Neural-network predictions for possibly hypothetical materials (not first-principles results).

When the (10$\bar{1}$3) surface of Zr$_{2}$O$_{2}$N (space group P$\bar{3}$m1) is calculated with ML-r2SCAN, the work function Φ is 2.9 eV.
We ran ML-r2SCAN on the (001) surface of PtHfNi (space group P4/nmm) and found that its work function Φ is 4.7 eV.
When the (212) surface of Nb$_{3}$TaC (space group Pnma) is calculated with ML-r2SCAN, the work function Φ is 4.0 eV.
We ran ML-r2SCAN on the (103) surface of Al$_{2}$Au$_{2}$Th (space group I4/mmm) and found that its work function Φ is 4.0 eV.
We ran ML-r2SCAN+D4 on the (0001) surface of NiY$_{2}$P$_{2}$ (space group P6$_{3}$/mmc) and found that its work function Φ is 3.7 eV.
We ran ML-r2SCAN on the (10$\bar{1}$2) surface of In$_{5}$La$_{4}$ (space group P6$_{3}$/mcm) and found that its work function Φ is 3.2 eV.
We ran ML-PBEsol on the (20$\bar{1}$) surface of Ge$_{2}$CuAl (space group C2/c) and found that its work function Φ is 4.5 eV.
When the (112) surface of AlHf$_{2}$ (space group Fddd) is calculated with ML-r2SCAN, the work function Φ is 3.9 eV.
When the (11$\bar{2}$1) surface of NbHfLaB$_{6}$ (space group P$\bar{6}$m2) is calculated with ML-r2SCAN, the work function Φ is 3.4 eV.
When the (10-11) surface of Ba20Na3In2As10 (space group P3) is calculated with ML-r2SCAN, the work function Φ is 2.3 eV.
When the (30$\bar{3}$1) surface of Rh$_{8}$Ga$_{3}$Lu$_{8}$O$_{28}$ (space group P6$_{3}$/mmc) is calculated with ML-r2SCAN, the work function Φ is 4.8 eV.
When the (100) surface of Mn$_{5}$NaP$_{3}$ (space group Pnma) is calculated with ML-r2SCAN, the work function Φ is 3.3 eV.
We ran ML-r2SCAN on the (100) surface of PtCoN2 (space group P21) and found that its work function Φ is 5.2 eV.
When the (110) surface of MgYCa$_{2}$ (space group P4mm) is calculated with ML-r2SCAN, the work function Φ is 3.1 eV.
When the (101) surface of GaCo (space group Pnma) is calculated with ML-r2SCAN, the work function Φ is 4.5 eV.
When the (101) surface of MnMoNb$_{6}$ (space group I4/mmm) is calculated with ML-r2SCAN, the work function Φ is 3.8 eV.
We ran ML-r2SCAN on the (13$\bar{3}$) surface of TaSc$_{2}$C$_{2}$ (space group C2/c) and found that its work function Φ is 3.4 eV.
When the Tb₃InC(110) surface (space group Pm3̄m) is calculated with ML-r2SCAN, the work function Φ is 2.3 eV.
When the (110) surface of ZrPd2Bi (space group P4/mmm) is calculated with ML-r2SCAN, the work function Φ is 4.2 eV.
We ran ML-r2SCAN on the (111) surface of Hf2TaIn3 (space group Pm) and found that its work function Φ is 4.3 eV.
When the (100) surface of Sr4FeIr2RhO13 (space group Pmmm) is calculated with ML-r2SCAN, the work function Φ is 5.3 eV.
We ran ML-PBEsol on the (110) surface of GaPd$_{2}$Li (space group Fm$\bar{3}$m) and found that its work function Φ is 4.3 eV.
When the (11-21) surface of MgV2B6 (space group P6/mmm) is calculated with ML-r2SCAN+rVV10, the work function Φ is 4.6 eV.
We ran ML-r2SCAN on the (001) surface of Cr2In3Co2Ir (space group Cmcm) and found that its work function Φ is 4.4 eV.